Rb2Na6ThSnTe6O [Ccce] | ML-r2SCAN+rVV10 | CBM effective mass: 1.27 mₑ
Na8Fe7CoF24 [I-4c2] | ML-r2SCAN+U | CBM effective mass: 10.4 mₑ
Mg4Po3SbAuSe3 [Pnma] | ML-r2SCAN+rVV10 | CBM effective mass: 0.194 mₑ
K2RuCl6 [C2/m] | ML-r2SCAN+rVV10 | CBM effective mass: 12.3 mₑ
Na4HgP2 [R-3m] | ML-r2SCAN+rVV10 | CBM effective mass: 0.38 mₑ
Ra2IBrF2 [P4mm] | ML-r2SCAN+rVV10 | CBM effective mass: 0.42 mₑ
MgIn2O4 [Pnma] | ML-r2SCAN meta-GGA | CBM effective mass: 0.260 mₑ
CdBeS2 [P-4m2] | ML-r2SCAN meta-GGA | CBM effective mass: 0.273 mₑ
MnSb2I2 [R-3m], carriers: electrons | ML-HSE06 with spin-orbit coupling where it matters, over all directions | CBM effective mass: 0.37 mₑ
C10H8N2Se2 [C2/c] | ML-r2SCAN+rVV10 | CBM effective mass: 3.1 mₑ
Na3CuNb2Sb2O12 [R-3] | ML-r2SCAN meta-GGA | CBM effective mass: 1.04 mₑ
Ba2Ca6P4Br3Cl [Cm] | ML-r2SCAN+rVV10 | CBM effective mass: 0.53 mₑ
Bi2MnInO6 [I-4] | ML-r2SCAN+U+rVV10 | CBM effective mass: 2.44 mₑ
Be3V2As4O18 [C2/c] | ML-r2SCAN meta-GGA | CBM effective mass: 11.4 mₑ
YCrF6 [R-3] | ML-r2SCAN+U | CBM effective mass: 3.9 mₑ
Sr3Fe3SnTeS6 [C2] | ML-r2SCAN, over all directions | CBM effective mass: 7.0 mₑ
CaFe2F8 [C2/m] | ML-r2SCAN+U+rVV10 | CBM effective mass: 35 mₑ
Ba3SrNb2S9 [P-3m1] | ML-r2SCAN meta-GGA | CBM effective mass: 0.37 mₑ
Sr3MgRe2N6 [P-3m1] | ML-r2SCAN meta-GGA | CBM effective mass: 1.26 mₑ
Cs6Ge2O7 [P2_1/c] | ML-r2SCAN meta-GGA | CBM effective mass: 0.42 mₑ
Ba3HfV4Mo8O32 [Pmmn] | ML-r2SCAN+U | CBM effective mass: 6.3 mₑ
orthorhombic Li4SnS4 | ML-r2SCAN meta-GGA | CBM effective mass: 0.84 mₑ
Cd2NiO3 [Cmc2_1], carriers: electrons | ML-HSE06 with spin-orbit coupling where it matters, over all directions | CBM effective mass: 0.225 mₑ
Y2SeS2 [Pnma] | ML-r2SCAN meta-GGA | CBM effective mass: 0.49 mₑ
SbRh3Au4F24 [P-1] | ML-r2SCAN meta-GGA | CBM effective mass: 5.3 mₑ
Mn3TlO2F6 [P41212] | ML-r2SCAN meta-GGA | CBM effective mass: 2.05 mₑ
CsIF8 [P4/nmm] | ML-r2SCAN meta-GGA | CBM effective mass: 1.38 mₑ
CaCO3 [Pmmn] | ML-r2SCAN meta-GGA | CBM effective mass: 1.65 mₑ
Al5In2N7 [P1] | ML-r2SCAN meta-GGA | CBM effective mass: 0.28 mₑ
ordered InAs0.8P0.2 [P2_1] | ML-r2SCAN+rVV10 | CBM effective mass: 0.050 mₑ
Ac4Be3O9 [Amm2] | ML-r2SCAN meta-GGA | CBM effective mass: 0.59 mₑ
C17H16O3S [P-1] | ML-r2SCAN+rVV10 | CBM effective mass: 7.6 mₑ